Calculated results with some random noise added

Task: estimate the approximate HSE06 result for W occupying one Hf site next to Mg at a site normally held by Hf in monoclinic HfO2.
Answer: energy of the -1/-2 transition above the valence band top 4 eV